# ML estimates for possibly hypothetical materials (not calculations)

K3CdNi2F9 (F222) was studied in ML-r2SCAN+U, where its predicted band-gap energy equals 4.85 eV.

Within ML-HSE06, AsAu4GaNiO12Sb (C2/c) is found to have a predicted band-gap energy of 0.18 eV.

the TiTe–InAs(001) interface was studied in ML-r2SCAN with HSE06 band edges (remark: this method failed a lab check), where its n-type SBH equals -0.52 eV.

ML MoSe2/IrO2(110) was studied in ML-r2SCAN+rVV10, where its Wad (unrelaxed) equals 0.51 J m⁻².

a-La2O3–Al2O3–SiO2 (50 mol% La2O3, 22.4 mol% Al2O3, 27.6 mol% SiO2) was studied in an ML model of a learned potential, where its specific mass equals 5.00 g/cm3.

cesium bismuth niobium oxide (CsBiNb2O7) (Pmc21) was studied in ML-r²SCAN, where its incompressibility equals 61 GPa.

NiO6Sr2Te (C2) was studied in ML-HSE06, where its ε_inf equals 3.67.

Within ML-HSE06, on the structure from r2SCAN+U, strontium cobalt titanium oxide (SrCoTi2O6) (R3) is found to have an ε_inf of 4.83.

Within ML-r²SCAN, the Ca-Co-In compound Ca3Co2In4 (P-6) is found to have an incompressibility of 50.6 GPa.

Within ML-HSE06 + spin-orbit coupling, Cd0.25Mg0.75S0.875Se0.125/In0.25Ga0.75As0.6875P0.3125 on Si0.25Ge0.75(001) (remark: this method failed a lab check) is found to have a conduction band offset ΔEc (positive if lower in Cd0.25Mg0.75S0.875Se0.125) of -0.23 eV.

Within ML-r²SCAN, AsKTe2 (C2/c) is found to have a clamped-ion permittivity ε∞ computed with the r2SCAN functional of 7.55.

Within ML-r2SCANh, MgZr3B2Ru2O14 (R-3) (remark: without LO-TO splitting) is found to have a highest phonon wavenumber at q = 0 (without LO–TO splitting) of 1098 cm-1.

Within ML-HSE06 + spin-orbit coupling, the Cd0.6875Zn0.3125Se/ZnTe heterojunction (substrate: InP(001)) (remark: this method failed a lab check) is found to have a conduction band offset ΔEc (positive if lower in Zn0.3125Cd0.6875Se) of 1.36 eV.

a-Nb40As4S56 (at.%) was studied in ML-r2SCAN with HSE06's shift (remark: a learned potential made the glass; this method failed a lab check), where its predicted Tauc optical gap equals 2.25 eV.

The (001) surface of PbZrBr6 (Cmme) (from the bulk band edges) was studied in ML-HSE06, where its ionization energy equals 7.39 eV.

Within ML-r2SCAN with HSE06 band edges, a platinum substitutional on aluminum (PtAl) in ordered Ga0.5Al0.5As (P-4m2) (remark: further charges may be stable) is found to have a (+/0) charge transition level above the VBM of 0.43 eV.